Estimated by a model fitted to DFT

{"compound": "monoclinic HfZrO4", "space_group": "Pc, No. 7", "system": "K–Al complex (K_Hf–Al_Zr), ordered alloy", "method": "estimated HSE06", "remark": "shallow levels aren't counted", "acceptor level (0/-) above E_v [eV]": 1.3}
{"compound": "GaN", "system": "S–Ag complex (S_N–Ag_Ga)", "method": "ML-predicted HSE06", "remark": "shallow levels aren't counted", "donor level (+/0) above E_v [eV]": 0.43}
{"compound": "diamond-cubic Ge", "space_group": "Fd-3m", "system": "Ca on Ge's site next to interstitial H", "method": "ML-estimated HSE06", "remark": "shallow levels aren't counted", "transition level (+/-) above E_v [eV]": 0.15}
{"compound": "InGaZnO4", "space_group": "P2/m", "system": "Fe on In's site next to W on Ga's site, an ordered alloy", "method": "ML-predicted HSE06", "remark": "shallow levels aren't counted", "donor level (+/0) above E_v [eV]": 2.75}
{"compound": "4H-SiC", "system": "F–B complex (F_Si–B_C)", "method": "ML-estimated HSE06", "remark": "shallow levels aren't counted", "acceptor level (0/-) above E_v [eV]": 2.56}
{"compound": "bixbyite In2O3", "space_group": "Ia-3, No. 206", "system": "Na–S complex (Na_i–S_O)", "method": "surrogate HSE06", "remark": "shallow levels aren't counted", "transition level (3+/+) above E_v [eV]": 1.24}
{"compound": "α-quartz SiO2", "space_group": "P3221, No. 154", "system": "Cu–vacancy complex (Cu_i–V_O)", "method": "ML-predicted HSE06", "remark": "shallow levels aren't counted", "transition level (4+/3+) above E_v [eV]": 0.42}
{"compound": "AlN", "system": "vacancy–Sn complex (V_Al–Sn_Al)", "method": "ML-estimated HSE06", "remark": "shallow levels aren't counted", "double donor level (2+/+) above E_v [eV]": 0.22}
{"compound": "β-Si3N4", "space_group": "P63/m", "system": "In on Si's site next to Ta on Si's site", "method": "surrogate HSE06", "remark": "shallow levels aren't counted", "acceptor level (0/-) above E_v [eV]": 4.36}
{"compound": "GaAs", "system": "Cd–Ca complex (Cd_Ga–Ca_Ga)", "method": "estimated HSE06", "remark": "shallow levels aren't counted", "acceptor level (0/-) above E_v [eV]": 0.06}
{"compound": "α-Al2O3", "system": "W–Sr complex (W_Al–Sr_Al)", "method": "ML-HSE06", "remark": "shallow levels aren't counted", "donor level (+/0) above E_v [eV]": 3.9}
{"compound": "monoclinic HfO2", "space_group": "P21/c, No. 14", "system": "Ti–Ta complex (Ti_Hf–Ta_Hf)", "method": "ML-predicted HSE06", "remark": "shallow levels aren't counted", "triple acceptor level (2-/3-) above E_v [eV]": 5.63}
{"compound": "rhombohedral perovskite LaAlO3", "system": "Si–As complex (Si_La–As_La)", "method": "ML-HSE06", "remark": "shallow levels aren't counted", "transition level (+/-) above E_v [eV]": 3.74}
{"compound": "tetragonal SrTiO3", "space_group": "I4/mcm, No. 140", "system": "Mg–Fe complex (Mg_Ti–Fe_Ti)", "method": "surrogate HSE06", "remark": "shallow levels aren't counted", "transition level (3-/4-) above E_v [eV]": 3.26}
{"compound": "2H-WS2", "space_group": "P63/mmc", "system": "Hf on W's site next to Re on W's site", "method": "ML-predicted HSE06", "remark": "shallow levels aren't counted", "acceptor level (0/-) above E_v [eV]": 0.13}
{"compound": "GaP", "system": "F–Ca complex (F_P–Ca_Ga)", "method": "surrogate HSE06", "remark": "shallow levels aren't counted", "donor level (+/0) above E_v [eV]": 1.26}